Formula  Symmetry  Method  Effective mass of a hole (m*h) [m_e]
AlZnGaSnO5  Imm2  ML-r2SCAN meta-GGA  1.8
C9H7BrCuS3O2  P-1  ML-r2SCAN+rVV10  8
C8H11BNi4  P-1, triclinic  ML-r2SCAN+rVV10  4
Sr3Al2WN6  P-1, triclinic  ML-r2SCAN meta-GGA  2.2
NaNbV2O8  Pnma, orthorhombic  ML-r2SCAN meta-GGA  6
Si11As4  P-4m2  ML-r2SCAN meta-GGA  0.4
LiAgZrSe3  P21/m, monoclinic  ML-r2SCAN meta-GGA  0.7
K2CaAl2H10  I-4, tetragonal  ML-r2SCAN meta-GGA  2.0